crystal; space group; functional; remark; energy advantage of parallel spin alignment over the best alternative arrangement [meV per magnetic atom]
intermetallic VRh7; I-4m2; ML-r2SCAN; -; 5
Ga3Cu2; P4/mmm; ML-r2SCAN; -; 0
Mn2Si3Ag; P-3m1; ML-r2SCAN; -; -11
Eu7Er8Ni2SbTe20; Cm; ML-r2SCAN+rVV10; 4f moments left out; -1